# Properties predicted by machine learning for known or invented materials (not simulated directly)

Q: What does ML-r²SCAN with HSE06 band edges give for substitutional Ni on the Zn site (Ni_{Zn}) in Sr2ZnN2 (I4/mmm) (in the growth that favours it most) (remark: further charges may be stable)?
A: The formation energy for EF in the middle of the band gap is 0.90 eV.